ML estimates for materials that may not exist:

With ML-r²SCAN, we obtain for ThSc<sub>2</sub>Zn<sub>6</sub>Cd<sub>2</sub>Ag<sub>3</sub> in Cmcm a plasma energy of 3.4 eV.
With ML-r2SCAN+rVV10, we obtain for IrPTe in P2<sub>1</sub>/c a formation energy of -0.6 eV per atom.
Calculations on Cs<sub>3</sub>Dy<sub>2</sub>V<sub>3</sub>O<sub>12</sub> in Cc with ML-G0W0 with spin-orbit coupling (remark: 4f levels left out) yield a predicted bandgap energy of 5.8 eV.
With ML-HSE, we obtain for N at the O position (NO) in Al<sub>2</sub>Sn(BO<sub>3</sub>)<sub>2</sub>F<sub>2</sub> in I4<sub>1</sub>/amd (remark: further charges may be stable) a (-/0) charge transition level above the VBM of 1.9 eV.
With ML-r2SCAN+rVV10 with HSE06 band edges, we obtain for the TiN(110)–1L SnSe interface (remark: this method failed a lab check) an n-SBH of 0.8 eV.
With ML-GGA-PBEsol, we obtain for a Na<sub>3</sub>LiMg<sub>9</sub>Sn<sub>3</sub>Te<sub>16</sub>(001) slab in I4mm a work function φ of 4.5 eV.
Calculations on HfGe<sub>3</sub>Pd<sub>3</sub>PtO<sub>16</sub> in P2<sub>1</sub>/c with ML-HSE yield a predicted bandgap energy of 2.0 eV.
Calculations on Mg<sub>6</sub>Be<sub>6</sub>Sn<sub>12</sub>BiP<sub>23</sub> in P1 with ML-r²SCAN yield a r2SCAN electronic dielectric constant of 10.
With ML-r²SCAN, we obtain for Zn2NiRu2Pt in P3m1 a plasma energy of 4.5 eV.
With ML-r²SCAN, we obtain for MgCu<sub>3</sub> in Pmmn a predicted bandgap energy of 0.0 eV.
With ML-r2SCAN+rVV10, we obtain for Mg(O<sub>2</sub>)<sub>2</sub> in P2/m (remark: without LO-TO splitting) a maximum zone-center phonon frequency (no LO-TO splitting) of 1581 cm⁻¹.
Calculations on LaIn<sub>2</sub> in R-3 with ML-r²SCAN yield a plasma energy of 2.4 eV.
With ML-r2SCAN+U, we obtain for Sc<sub>2</sub>(SO<sub>4</sub>)<sub>3</sub> in Pm-3 a hole eff. mass of 13 m0.
With ML-r²SCAN, we obtain for K4Na2Dy6Ti3O18 in C2/m an effective mass of electrons of 7 m0.
With ML-r2SCAN+rVV10 with HSE06 band edges, we obtain for monolayer Sb2Te3 on NiAl(110) (remark: this method failed a lab check) an n-SBH of -0.3 eV.
With ML-r2SCAN+rVV10, we obtain for amorphous germanium-tellurium-selenium (6 at.% Ge, 64 at.% Te and 30 at.% Se) (remark: a learned potential made the glass) a formation energy E<sub>f</sub> of 0.1 eV per atom.